Rough figures, taken from calculations and perturbed at random

| formula | case | method | remark | -3/-5 thermodynamic level (from VBM) [eV] |
|---|---|---|---|---|
| ferroelectric orthorhombic HfO2 | vacancy on the Hf site paired with an extra, interstitial H atom | approximate HSE06 | v_Hf–H_i(-5) may not be converged | 5.95 |